Calculated results with some random noise added

Q: What does approximate DFT-HSE06 give for Ba on Hf's site next to Nb on Hf's site in monoclinic HfO2 [P21/c]?
A: The binding energy (positive if they attract) (Ba_Hf(-2) + Nb_Hf(0) → Ba_Hf–Nb_Hf(-2)) is 0.64 eV.